Machine-learning estimates for possibly hypothetical materials.

compound & symmetry & system & functional & remark & defect formation energy of the +1 charge state for E_F at the valence band edge [eV] \\
\hline
Ba2Sb2Zn & #72 & selenium-on-antimony substitution (SeSb), growth conditions most conducive to defect formation & ML-r2SCAN with HSE06 band edges & further charges may be stable & 0.5 \\